At the ML-r2SCAN+rVV10 level, a film of Cu(111) (Fm-3m) on LaOF(001) (P4/nmm) (remark: this method failed a lab check) shows a work of separation (WoS) of 0.8 J m⁻².

According to ML-DFT-r2SCAN, TiTa$_{6}$Ge$_{3}$S$_{6}$ (C2/m) has an incompressibility of 114 GPa.